Machine-learning estimates, not calculations

Q: What does ML-DFT-HSE06 give for a Fe dopant on a Hf site adjacent to a Lu dopant on a Hf site ($\mathrm{Fe_{Hf}}$–$\mathrm{Lu_{Hf}}$) in baddeleyite-type HfO$_2$?
A: The binding energy (positive if they attract) (Fermi level at the conduction band's bottom) is -0.36 eV.

Q: What does estimated DFT-HSE06 give for interstitial Fe next to interstitial H in alpha-SnO (P4/nmm)?
A: The binding energy (positive if they attract) (between neutral defects) is 0.41 eV.

Q: What does estimated DFT-HSE06 give for a Nb dopant on a Sn site adjacent to a Li interstitial defect ($\mathrm{Nb_{Sn}}$–$\mathrm{Li_{i}}$) in rutile SnO$_2$?
A: The binding energy (positive if they attract) (Fermi level at the valence band's top) is -0.27 eV.

Task: estimate the ML-predicted DFT-HSE06 result for a Ge dopant on an Al site adjacent to a K interstitial defect ($\mathrm{Ge_{Al}}$–$\mathrm{K_{i}}$) in AlN.
Answer: binding energy (positive if they attract) (Ge_Al(-1) + K_i(-1) → Ge_Al–K_i(-2)) 1.26 eV

Q: What does ML-predicted DFT-HSE06 give for a Ca dopant on a Zn site adjacent to a Cu interstitial defect ($\mathrm{Ca_{Zn}}$–$\mathrm{Cu_{i}}$) in ZnO?
A: The binding energy (positive if they attract) (Fermi level at mid-gap) is 0.17 eV.

Q: What does ML-estimated DFT-HSE06 give for a Li dopant on a Zr site adjacent to a Si dopant on a Zr site ($\mathrm{Li_{Zr}}$–$\mathrm{Si_{Zr}}$) in baddeleyite (ZrO$_2$)?
A: The binding energy (positive if they attract) (Li_Zr(+1) + Si_Zr(0) → Li_Zr–Si_Zr(+1)) is 1.17 eV.

Task: estimate the ML-estimated DFT-HSE06 result for a Sn dopant on an Al site adjacent to a Ta dopant on an Al site ($\mathrm{Sn_{Al}}$–$\mathrm{Ta_{Al}}$) in theta-Al$_2$O$_3$.
Answer: binding energy (positive if they attract) (Sn_Al(-1) + Ta_Al(+1) → Sn_Al–Ta_Al(0)) 1.29 eV

Q: What does estimated DFT-HSE06 give for a Sc dopant on a Hf site adjacent to a W dopant on a Zr site ($\mathrm{Sc_{Hf}}$–$\mathrm{W_{Zr}}$) in monoclinic ZrHfO$_4$ (Pc) (ordered alloy structure)?
A: The binding energy (positive if they attract) (between neutral defects) is 3.1 eV.

Task: estimate the estimated DFT-HSE06 result for a vacancy of Ge next to interstitial Fe in diamond-cubic Ge (Fd-3m).
Answer: binding energy (positive if they attract) (between neutral defects) 1.96 eV

Task: estimate the ML-predicted DFT-HSE06 result for O on the Hf site adjacent to a Zr dopant on a Hf site ($\mathrm{O_{Hf}}$–$\mathrm{Zr_{Hf}}$) in zircon-type HfSiO$_4$.
Answer: binding energy (positive if they attract) (O_Hf(-2) + Zr_Hf(0) → O_Hf–Zr_Hf(-2)) 0.38 eV

Q: What does surrogate DFT-HSE06 give for C on O's site next to Sr on Zr's site in ZrSiO4 (I41/amd)?
A: The binding energy (positive if they attract) (C_O(0) + Sr_Zr(-2) → C_O–Sr_Zr(-2)) is 0.22 eV.

Q: What does ML-predicted DFT-HSE06 give for a Cl dopant on an O site adjacent to a P dopant on an O site ($\mathrm{Cl_{O}}$–$\mathrm{P_{O}}$) in MgO?
A: The binding energy (positive if they attract) (Cl_O(+1) + P_O(+3) → Cl_O–P_O(+4)) is -0.44 eV.

Task: estimate the ML-predicted DFT-HSE06 result for Se on As's site next to interstitial F in zinc-blende GaAs (F-43m).
Answer: binding energy (positive if they attract) (between neutral defects) 1.7 eV

Q: What does ML-predicted DFT-HSE06 give for an Al dopant on a Ga site adjacent to a Co interstitial defect ($\mathrm{Al_{Ga}}$–$\mathrm{Co_{i}}$) in beta-Ga$_2$O$_3$?
A: The binding energy (positive if they attract) (Fermi level at mid-gap) is -0.04 eV.

Task: estimate the estimated DFT-HSE06 result for O on P's site next to a vacancy of P in zinc-blende InP (F-43m).
Answer: binding energy (positive if they attract) (O_P(+1) + v_P(+1) → O_P–v_P(+2)) 0.16 eV

Task: estimate the ML-predicted DFT-HSE06 result for Al on Cd's site next to a vacancy of Te in zinc-blende CdTe (F-43m).
Answer: binding energy (positive if they attract) (Al_Cd(+1) + v_Te(+2) → Al_Cd–v_Te(+3)) -0.7 eV